Surrogate-model predictions

4H-SiC (P63mc), 1NN complex of Pd at a site normally held by C with the C monovacancy
functional: ML-predicted HSE06
remark: shallow levels aren't counted
ε(+2/+1) − E_V: 0.97 eV

monoclinic HfO2, Na_i interstitial beside Lu replacing a Hf atom
functional: ML-HSE06
remark: shallow levels aren't counted
ε(-1/-2) above the valence band maximum: 5.67 eV

diamond cubic Si, single Pd atom replacing Si in the first coordination shell of B on the Si sublattice
functional: estimated HSE06
binding energy (positive if they attract) (B_Si(-1) + Pd_Si(+2) → B_Si–Pd_Si(+1)): 0.71 eV

θ-Al2O3, Na at a site normally held by Al paired with Zn substituting for Al at nearest-neighbour distance
functional: ML-estimated HSE06
neutral complex dissociation energy: 0.62 eV

HfZrO4 (Pc), complex of Zn substituting for Hf and C on the Hf sublattice at nearest-neighbour separation, an ordered alloy
functional: surrogate HSE06
remark: shallow levels aren't counted
-1/-2 transition level relative to the CBM (downward): 4.13 eV

β-Ga2O3, Hf on Ga's site next to interstitial N
functional: ML-estimated HSE06
remark: shallow levels aren't counted
+2/+1 level relative to the VBM: 1.82 eV

α-GaN, Cl_N substitutional defect with Fe at a site normally held by Ga as its nearest neighbour
functional: surrogate HSE06
remark: shallow levels aren't counted
location of ε(+2/+1) above the valence band edge: 1.22 eV

CdTe (F-43m), C_Cd bound to a nearest-neighbour Cd vacancy, q = 0, zinc-blende
functional: ML-estimated HSE06
migration enthalpy: 2.24 eV

cubic Y2O3 (Ia-3), F_O substitutional defect in the first coordination shell of Sc at a site normally held by Y
functional: surrogate HSE06
remark: shallow levels aren't counted
location of ε(-1/-2) above the valence band edge: 5.63 eV

2H-WS2, Ti on the W sublattice and an extra Be atom between lattice sites side by side
functional: ML-HSE06
complex binding energy with E_F at mid-gap: 2.26 eV

InGaZnO4 (P2/m), Mg_In substitutional defect as a nearest neighbour of substitutional Ca on the Zn site, an ordered alloy
functional: ML-predicted HSE06
remark: shallow levels aren't counted
thermodynamic charge transition level (0/-1) from the valence band: 0.58 eV

ZnSe (F-43m), Se-site Te with an adjacent Se vacancy carrying total charge 0, zinc-blende
functional: ML-estimated r2SCAN
hopping barrier for long-range diffusion: 2.39 eV